Approximate values from a learned model for real and hypothetical materials (not simulated directly).

We ran ML-DFT-r2SCAN on orthorhombic barium zinc germanide Ba2Zn2Ge in Cmmm, No. 65 and found that its product of electrical resistivity ρ and carrier mean free path λ is 25 ×10⁻¹⁶ Ω m².
We ran ML-DFT-r2SCAN on hexagonal Ba-Ti compound BaTi2 in P63/mmc, No. 194 and found that its product of electrical resistivity ρ and carrier mean free path λ is 29 ×10⁻¹⁶ Ω m².
When orthorhombic scandium hafnium phosphide Sc2HfP in Cmcm, No. 63 is calculated with ML-DFT-r2SCAN, the product of electrical resistivity ρ and carrier mean free path λ is 24 ×10⁻¹⁶ Ω m².
We ran ML-DFT-r2SCAN on Ba2VMn in P4mm and found that its product of electrical resistivity ρ and carrier mean free path λ is 37 ×10⁻¹⁶ Ω m².
When orthorhombic ordered TiAl0.75In0.25Cu2 in Ibca, No. 73 is calculated with ML-DFT-r2SCAN, the product of electrical resistivity ρ and carrier mean free path λ is 20 ×10⁻¹⁶ Ω m².
When monoclinic Mg-Zn-Al compound Mg3Zn4Al2 in C2/m, No. 12 is calculated with ML-DFT-r2SCAN, the product of electrical resistivity ρ and carrier mean free path λ is 12 ×10⁻¹⁶ Ω m².
When monoclinic Pt-La-Al compound PtLaAl3 in P21/m, No. 11 is calculated with ML-DFT-r2SCAN, the product of electrical resistivity ρ and carrier mean free path λ is 19 ×10⁻¹⁶ Ω m².
When monoclinic ordered Y3GeTe1.5S0.5 in C2/m, No. 12 is calculated with ML-r²SCAN+rVV10, the product of electrical resistivity ρ and carrier mean free path λ is 27 ×10⁻¹⁶ Ω m².
We ran ML-DFT-r2SCAN on IrIn4 in C2/c and found that its product of electrical resistivity ρ and carrier mean free path λ is 23 ×10⁻¹⁶ Ω m².
We ran ML-DFT-r2SCAN on monoclinic Ti-Ru-Cu compound Ti2Ru3Cu3 in Pm, No. 6 and found that its product of electrical resistivity ρ and carrier mean free path λ is 16 ×10⁻¹⁶ Ω m².
We ran ML-DFT-r2SCAN on hexagonal Eu-Rh-Cu compound EuRhCu in P-62m, No. 189 and found that its product of electrical resistivity ρ and carrier mean free path λ is 22 ×10⁻¹⁶ Ω m².
When tetragonal Zr-Mn-Al compound Zr3Mn2Al in P4/mmm, No. 123 is calculated with ML-DFT-r2SCAN, the product of electrical resistivity ρ and carrier mean free path λ is 21 ×10⁻¹⁶ Ω m².